# Predictions of a model fitted to DFT for real and hypothetical materials (not first-principles results)

Crystal & Symmetry & Functional & Remark & Result \\
\hline
amorphous Ge$_{0.36}$Te$_{0.22}$Se$_{0.28}$S$_{0.14}$ & - & ML-DFT (r2SCAN) & a learned potential made the glass & static k value 13.5 \\
Hf5W2N8 & Cmmm & ML-DFT (r2SCAN) & - & B$_{0}$ 275 GPa \\